Neural-network predictions for possibly hypothetical materials.

With ML-r2SCAN+rVV10 with HSE06 band edges, we obtain for nickel on the molybdenum site (Ni$_{\mathrm{Mo}}$) in MoS$_2$ (molybdenum(IV) sulfide) (P6$_3$/mmc) (remark: further charges may be stable) a (0/-) thermodynamic transition level above the valence band edge of 0.64 eV. Calculations on amorphous Al$_{0.74}$B$_{0.21}$Lu$_{0.05}$O$_{1.5}$ with ML-r2SCAN+rVV10 (remark: a learned potential made the glass) yield a Young's modulus (Y) of 133 GPa. Calculations on C$_{11}$H$_9$Ag$_3$ (P$\bar{1}$) with ML-r2SCAN+rVV10 yield an electron band mass of 1.23 m0. With ML-HSE, we obtain for NOPtY (Pca2$_1$) an estimated VBM–CBM gap of 1.38 eV. Calculations on amorphous Si$_{0.05}$As$_{0.03}$Sb$_{0.04}$Te$_{0.88}$ with ML-r2SCAN+D3 (remark: a learned potential made the glass) yield an estimated gap without tail states of 0.89 eV. Calculations on SrTcH9 (P63/mmc) with ML-r2SCAN0 yield an E$_f$ of -0.33 eV per atom. Calculations on amorphous SiO$_2$/HfO$_2$ with a mixed-oxide dipole layer (75% Pm, 25% Mo) with ML-r²SCAN (remark: a learned potential made the glass; this method failed a lab check; the HfO2 is largely crystalline) yield a threshold voltage shift of -0.423 V. With ML-r²SCAN, we obtain for AgMg$_6$Zn (I4/mmm) a shear elastic modulus of 23.8 GPa. Calculations on a neutral palladium-site vacancy (V$_{\mathrm{Pd}}$) in Ni$_3$Pd$_9$Sr$_2$ (C2/c) (Pd-rich chemical potentials) with ML-r²SCAN yield a formation energy of 0.80 eV. With ML-r²SCAN, we obtain for the dilute limit of P doping in Rb (rubidium) (I4/mmm) a solution energy E$_{sol}$ (elemental solute reference) of -0.03 eV. Calculations on amorphous Al$_{0.62}$Ta$_{0.29}$B$_{0.09}$O$_{1.79}$ with ML-r²SCAN (remark: a learned potential made the glass) yield a DC dielectric constant of 10.5. Calculations on the dilute limit of Cu doping in Sn (tin) (I4$_1$/amd) with ML-r²SCAN yield a solution energy E$_{sol}$ (elemental solute reference) of 0.75 eV. With ML-HSE06 + spin-orbit coupling, we obtain for GaAs0.25Sb0.75/CdS0.0625Se0.9375 on GaSb(001) (remark: this method failed a lab check) a conduction-band edge of the second layer above that of the first layer of -0.34 eV. Calculations on F$_{14}$Mn$_3$NbSr$_2$ (P$\bar{1}$) with ML-r2SCAN+U and HSE06 yield an electronic contribution to the dielectric constant of 2.27. Calculations on the (01$\bar{1}$2) surface of HfScZn$_2$ (R$\bar{3}$m) with ML-r2SCAN+rVV10 yield a surface energy γ of 1.87 J/m². Calculations on ML Bi$_2$Te$_3$ on a ZrC(100) electrode with ML-r2SCAN+rVV10 with HSE06 band edges (remark: this method failed a lab check) yield an n-type Schottky barrier height of -0.75 eV. Calculations on Cs$_6$KO (C2/c) with ML-r²SCAN yield an electrical resistivity at 300 K of 24.2 micro-ohm cm. Calculations on nitrogen on the oxygen site (N$_{\mathrm{O}}$) in CaSc$_2$O$_4$ (calcium scandate) (Cmcm) with ML-r2SCAN with HSE06 band edges (remark: further charges may be stable) yield a (0/-) thermodynamic transition level above the valence band edge of 1.89 eV. With ML-r2SCAN+rVV10, we obtain for amorphous Ti$_{0.66}$Zr$_{0.25}$Ta$_{0.09}$O$_{2.045}$ (remark: a learned potential made the glass) a Young's modulus (Y) of 125 GPa. With ML-r²SCAN, we obtain for the (2 0 1) surface of LuN$_4$Sr$_3$ (Cmmm) an E$_{vac}$ − E$_F$ of 2.71 eV. With ML-r2SCAN with hybrid band edges, we obtain for the B$_{0.9}$Ta$_{0.1}$O$_{1.6}$/4H-SiC interface (remark: a learned potential made the glass; this method failed a lab check) a conduction band discontinuity (insulator minus the semiconductor) of 2.32 eV. Calculations on CaPd2Si (Pnma) with ML-r²SCAN yield an estimated VBM–CBM gap of 0.00 eV. With ML-r²SCAN, we obtain for Ca$_4$O$_{12}$Ti$_3$Zr (I4mm) an α$_V$/3 at room temperature of 10.3 ppm/K. With ML-r²SCAN, we obtain for CsMg2P3O10 (Pbcn) a bulk modulus K of 48.5 GPa.